Output of a DFT surrogate (not first-principles results):

The (001) surface of Si3Re (space group Immm) was studied in ML-DFT (PBEsol), where its WF equals 4.72 eV.
YTh$_{2}$CN$_{2}$(0001) surface (space group P$\bar{3}$m1) was studied in ML-DFT (PBEsol), where its WF equals 3.39 eV.